Estimates, from a fitted model

# ML-estimated volume per atom [Å³/atom]; ML-estimated formation enthalpy [eV/atom]
Cs<sub>3</sub>CO<sub>3</sub>F = 22.4 -2.1
Pnma Cr<sub>3</sub>Cd<sub>2</sub>ClO<sub>6</sub> = 12.57 -2.0
KLaP<sub>2</sub>H<sub>4</sub>CO<sub>7</sub> = 12.24 -2.0
R-3c Ca<sub>3</sub>HgTeO<sub>6</sub> = 14.76 -2.3
Ag<sub>3</sub>Bi<sub>5</sub>Eu<sub>3</sub>FeHf<sub>6</sub> = 24.5 -0.48
GaOBr = 20.9 -1.7
Si2As2O = 20.2 -0.8
TaAl = 16.43 -0.29
Ba3Zr2O7 = 16.07 -3.6
NaMoO<sub>2</sub>F<sub>3</sub> = 14.42 -2.5
Rb3DyS3 = 32.9 -1.7
K<sub>3</sub>SrB<sub>7</sub>TeO<sub>15</sub> = 13.45 -2.5
ScV2BrO9 = 14.96 -2.1
Lu<sub>4</sub>BCl<sub>6</sub> = 23.9 -2.0
In<sub>0.96</sub>Ge<sub>0.04</sub> = 26.2 -0.03
BaCaBe<sub>3</sub>CdSb<sub>4</sub> = 24.5 -0.47
Bi<sub>3</sub>ZnO = 24.4 -0.37